Estimates, from a fitted model

# ML-estimated phonon thermal conductivity [W/mK]; ML-estimated Debye temperature [K]; ML-estimated thermal conductivity [W m⁻¹ K⁻¹]; ML-estimated volume per atom [Å³]; ML-estimated modulus of rigidity [GPa]
EuLi2O2: 5.4 487 5.3 11.9 56
Rh$_{0.546}$Ir$_{0.364}$Se$_{2}$: 7.0 249 3.4 18.6 49
CoAlSeO: 8.3 314 6.5 15.4 38
Sr0.8Yb0.2Ru2: 4.02 225 10 18.9 39
K$_{4}$Al$_{2}$Se$_{5}$: 0.70 186 0.9 30 9
Cs$_{5}$PtP$_{2}$: 0.489 117 0.57 37 7.4
Ag0.009Cu0.001Bi2Se3: 0.97 175 1.1 28 19
S$_{5}$Se$_{2}$Zn: 1.90 188 1.6 24 9
SrMgBi2: 1.38 165 15 32 20
BaTe$_{2}$As$_{4}$: 0.79 179 0.9 30 15
Bi$_{2}$SeI: 0.72 129 0.62 34 12
SrMn$_{0.92}$Zn$_{0.08}$Sb$_{2}$ (Pnma, no. 62): 1.56 219 2.0 29 27
Tl$_{2}$TiSe$_{3}$: 0.497 141 0.45 27 13
AlCd$_{3}$As$_{3}$: 1.76 221 1.7 24 25
Ca$_{2}$Zn$_{2}$Te$_{3}$: 1.10 222 1.2 28 22
CsMgP: 2.38 247 2.7 29 18
AlMn$_{2}$Nb: 17.3 461 18 14.5 80
Ga$_{0.9499}$Bi$_{0.0501}$: 1.76 239 26 19.7 24
ErScCl4: 3.17 225 2.6 25 16
SrGa$_{2}$P$_{2}$: 7.1 360 5.9 22 45
Zr$_{0.6}$Ti$_{0.4}$SeS: 1.66 249 3.0 22 24
BeV12Fe3.6Pd0.4: 17.1 482 15 12.9 75
RuSn3: 1.77 251 6.8 21 42
Sr0.01Eu0.99AgSb: 0.96 196 1.4 27 26